Estimates, from a fitted model

Datasheet — Li1.2Rb1.8N (space group P6/mmm)
ML-estimated band gap energy ........ 1.08 eV
Datasheet — La0.69Y0.31H3
ML-estimated band gap energy ........ 2.32 eV
Datasheet — Cs6Pd2PtBr6Cl8
ML-estimated band gap energy ........ 1.56 eV
Datasheet — Nb$_2$ScNO$_5$
ML-estimated band gap energy ........ 3.35 eV